compound & method & remark & elastic modulus (E) [GPa] \\
\hline
a-Si28.2Sc12.1O29.8N29.8 & ML-r2SCAN+rVV10 & a learned potential made the glass & 147 \\
Zn$_{61}$S$_{23}$Te$_{16}$ glass & ML-r2SCAN+rVV10 & a learned potential made the glass & 52 \\
amorphous In93As7 oxide & ML-r2SCAN+rVV10 & a learned potential made the glass & 106 \\
Y$_{2}$O$_{3}$-doped HfO$_{2}$ glass (7.5 mol% Y$_{2}$O$_{3}$) & ML-r2SCAN+rVV10 & a learned potential made the glass & 146 \\
Al$_{2}$O$_{3}$-doped HfO$_{2}$ glass (4.7 mol% Al$_{2}$O$_{3}$) & ML-r2SCAN+rVV10 & a learned potential made the glass & 153 \\
amorphous Sb7Te67Se26 & ML-r2SCAN+rVV10 & a learned potential made the glass & 18 \\
glassy Hf$_{73}$Si$_{20}$C$_{7}$ (2.195 g/cc) & ML-r2SCAN+rVV10 & a learned potential made the glass & 129 \\
amorphous Si64Y22P14 oxide & ML-r2SCAN+rVV10 & a learned potential made the glass & 68 \\
B$_{0.9}$H$_{0.07}$C$_{0.03}$ glass (1.928 g/cc) & ML-r2SCAN+rVV10 & a learned potential made the glass & 224 \\
Al$_{0.51}$Y$_{0.4}$Ta$_{0.09}$O$_{0.64}$N$_{0.64}$ glass & ML-r2SCAN+rVV10 & a learned potential made the glass & 137 \\
glassy Co$_{67}$B$_{30}$Sc$_{3}$ & ML-r2SCAN & a learned potential made the glass; the modulus is about 15% above a fully relaxed glass's & 199 \\
Te$_{56}$B$_{44}$ glass & ML-r2SCAN+rVV10 & a learned potential made the glass & 34 \\
Se$_{77}$As$_{8}$Ge$_{8}$Sb$_{7}$ glass & ML-r2SCAN+rVV10 & a learned potential made the glass & 14 \\
Ba$_{0.52}$Al$_{0.48}$O$_{0.95}$N$_{0.19}$ glass & ML-r2SCAN+rVV10 & a learned potential made the glass & 64 \\
amorphous La83Ca8Al5P4 & ML-r2SCAN & a learned potential made the glass; the modulus is about 15% above a fully relaxed glass's & 28 \\
Hf$_{0.91}$Al$_{0.09}$ON$_{0.64}$ glass & ML-r2SCAN+rVV10 & a learned potential made the glass & 166 \\